Mg3Hf2TiRh6 (space group I4/mmm), (001) surface / ML-r²SCAN / work function Φ: 3.46 eV
SbAs2P (space group Pm), (011) surface / ML-r²SCAN+rVV10 / work function Φ: 4.65 eV
tetragonal DyCuZnGa2 intermetallic (space group No. 107), (101) slab / ML-r²SCAN+D4 / work function Φ: 3.64 eV
hexagonal Y10Si3Sb3 (space group No. 189), (10-10) slab / ML-r²SCAN / work function Φ: 3.80 eV
Ti4Hg2N (space group Fd-3m), (110) surface / ML-r²SCAN+rVV10 / work function Φ: 3.93 eV
orthorhombic LaYAg2PdRh (space group No. 62), (210) slab / ML-r²SCAN / work function Φ: 3.44 eV
HfMo4S3 (space group Pmmm), (010) surface / ML-r²SCAN / work function Φ: 4.23 eV
Ir2Ta (space group P4/mmm), (103) surface / ML-r²SCAN / work function Φ: 4.89 eV
orthorhombic lanthanum rhodium germanide (LaRhGe) (space group No. 62), (112) slab / ML-r²SCAN / work function Φ: 3.19 eV
orthorhombic Mg2Al5Zn5 intermetallic (space group No. 43), (010) slab / ML-r²SCAN / work function Φ: 4.12 eV
SrIr2Ge (space group P63/mmc), (0001) surface / ML-r²SCAN / work function Φ: 1.91 eV
Mg8AgZn2 (space group C2/m), (041) surface / ML-r²SCAN / work function Φ: 3.77 eV
orthorhombic ordered W0.5Mo0.5Pt2 (space group No. 47), (031) slab / ML-r²SCAN / work function Φ: 5.25 eV
P2N (space group P-3m1), (0001) surface / ML-r²SCAN / work function Φ: 5.02 eV
rhombohedral La3In intermetallic (space group No. 166), (10-14) slab / ML-r²SCAN+rVV10 / work function Φ: 3.05 eV
BeSnBi2 (space group P4/nmm), (112) surface / ML-r²SCAN / work function Φ: 4.21 eV
cubic AuCa intermetallic (space group No. 225), (210) slab / ML-r²SCAN+rVV10 / work function Φ: 2.92 eV
tetragonal BaO2Si2 (space group No. 123), (001) slab / ML-r²SCAN / work function Φ: 1.64 eV
MgMn2S4 (space group P2/m), (001) surface / ML-r²SCAN+rVV10 / work function Φ: 5.35 eV
Pb3Hf6Bi4 (space group P-6m2), (0001) surface / ML-r²SCAN / work function Φ: 4.17 eV
hexagonal yttrium aluminum oxide (Y4AlO3) (space group No. 194), (10-12) slab / ML-r²SCAN+rVV10 / work function Φ: 2.95 eV
rhombohedral Pd4Tl3 intermetallic (space group No. 148), (01-12) slab / ML-r²SCAN+rVV10 / work function Φ: 4.24 eV
tetragonal LaFeBN (space group No. 129), (111) slab / ML-r²SCAN / work function Φ: 2.71 eV
orthorhombic LaYGaAl intermetallic (space group No. 38), (111) slab / ML-r²SCAN / work function Φ: 3.45 eV